melt-quenched amorphous Si–Y–Sc–O (25.2 at.% Si, 5.2 at.% Y, 4.5 at.% Sc and 65 at.% O) was studied in an ML model of a learned potential, where its mass density (ρ) equals 2.79 g/cc.